# Properties predicted by machine learning for real and hypothetical materials (not calculations)

Calculations on Sr2LaSbO6 [R-3] (at 300 K) with ML-DFT-r2SCAN yield a lattice thermal diffusivity of 0.62 mm²/s. With ML-DFT-r2SCAN, we obtain for LaN2IO6 [C2/c] (calculated at 300 K) a lattice thermal diffusivity of 0.83 mm²/s. Calculations on La7YO12 [I2_12_12_1] (calculated at 300 K) with ML-DFT-r2SCAN yield a lattice thermal diffusivity of 2.80 mm²/s. Calculations on K6SeS5 [C2/m] (at 300 K) with ML-r2SCAN+rVV10 yield a lattice thermal diffusivity of 0.99 mm²/s. With ML-DFT-r2SCAN, we obtain for MgZrN2 [P3m1] (calculated at 300 K) a lattice thermal diffusivity of 9.1 mm²/s. With ML-DFT-r2SCAN, we obtain for RaSrMn2Cd4O10 [P2/c] (calculated at 300 K) a lattice thermal diffusivity of 0.89 mm²/s. With ML-r2SCAN+U, we obtain for Li2MnWO6 [P2_1/c] (calculated at 300 K) a lattice thermal diffusivity of 1.90 mm²/s. Calculations on Nb2Ag6TeSe13 [P-43m] (at 300 K) with ML-DFT-r2SCAN yield a lattice thermal diffusivity of 0.48 mm²/s. With ML-DFT-r2SCAN, we obtain for AgCrHfS4 [I212121] (at 300 K) a lattice thermal diffusivity of 1.30 mm²/s. Calculations on HgCrO4 [Cmcm] (at 300 K) with ML-DFT-r2SCAN yield a lattice thermal diffusivity of 0.57 mm²/s. Calculations on BaSc2Si3O10 [P2_1/m] (calculated at 300 K) with ML-DFT-r2SCAN yield a lattice thermal diffusivity of 1.99 mm²/s. Calculations on SrZnV2O7 [P2_1/c] (calculated at 300 K) with ML-DFT-r2SCAN yield a lattice thermal diffusivity of 0.85 mm²/s. Calculations on K2MgSc4TeO11 [C2/c] (at 300 K) with ML-DFT-r2SCAN yield a lattice thermal diffusivity of 1.92 mm²/s. With ML-r2SCAN+U, we obtain for LiMn16O32 [R-3m] (at 300 K) a lattice thermal diffusivity of 9.4 mm²/s. Calculations on Li4Ca9Zn3O16 [P-1] (at 300 K) with ML-DFT-r2SCAN yield a lattice thermal diffusivity of 1.06 mm²/s. With ML-r2SCAN+rVV10, we obtain for K12ZnHgS8 [Pm] (calculated at 300 K) a lattice thermal diffusivity of 0.51 mm²/s.